Estimates, from a fitted model

SiB2Ir5 possesses an ML-estimated C44 of 120 gigapascals.